Estimated by a model fitted to DFT

surrogate HSE06 run on molybdenite (molybdenum disulfide) (P6₃/mmc), aluminum-on-molybdenum substitution adjacent to an oxygen-on-sulfur substitution (Al(Mo)–O(S)) finished: pairing energy (energy released on pairing) for (Al(Mo)-O(S))⁻ formed from Al(Mo)⁻ + O(S)⁰ = 0.41 eV
surrogate HSE06 run on o-hafnium oxide (Pca2₁), nitrogen-on-oxygen substitution adjacent to a sodium interstitial (N(O)–Naᵢ) finished: pairing energy (energy released on pairing) for neutral defects = 4.09 eV
estimated HSE06 run on beta-gallium oxide (C2/m), chlorine-on-oxygen substitution adjacent to a phosphorus-on-gallium substitution (Cl(O)–P(Ga)) finished: pairing energy (energy released on pairing) for E_F at the CBM = 0.38 eV
ML-estimated HSE06 run on α-quartz GeO2 (P3121), vacancy of Ge next to interstitial C finished: pairing energy (energy released on pairing) for (V(Ge)-Cᵢ)²⁺ formed from V(Ge)⁰ + Cᵢ²⁺ = 3.71 eV